Machine-learning estimates, not calculations

Compound & Method & Separation work [J/m²] \\
\hline
fcc Pd(111) covered by rhombohedral PdCoO$_{2}$(01$\bar{1}$5) & ML-predicted r2SCAN+rVV10 & 2.64 \\